In place of calculations or measurements, all entries below give a machine-learned model's estimate of what the named method would yield. Some random noise has been added.

For an interface between TiSi and SiGe(001) containing one Ga atom in place of a host Si atom (remark: an idealized interface), the ML-r2SCAN segregation energy is -0.6 eV.
Q: What is the ML-r2SCAN+rVV10 film-substrate work of separation (including relaxation, with the impurity remaining on the surface where it is more stable) for the Rh(111)/K2NiF4-type Sr2TiO4(001) interface with H at an areal density of 6.0 nm^-2 (remark: this method failed a lab check: a work of adhesion's change between two substrates)? A: about 1.3 J/m².
In ML-r2SCAN, the interfacial segregation energy (energy at the preferred interface site, taking the semiconductor interior as zero) associated with P occupying one Si site at the amorphous Ba0.8La0.2O1.1/Si(001) interface (remark: an idealized interface; a learned potential made the glass) is -0.77 eV.
The ML-HSE06 number for the binding energy (separated minus paired, all defects neutral) of the Ru-on-Si substitution immediately neighbouring substitutional As on the Si site in silicon is 1.5 eV.
Modelling an added S atom on top of the layer as a nearest neighbour of an adsorbed W atom in monolayer MoSe2 with ML-HSE06, one finds that the association energy (energy released on pairing, with all species neutral) is 1.82 eV.
Going by ML-r2SCAN, the segregation energy (best interface site versus semiconductor bulk, negative values favour pile-up) for a single Cl interstitial at the boundary between Si(001) and a film of YPt2 (remark: an idealized interface) should be -2.5 eV.
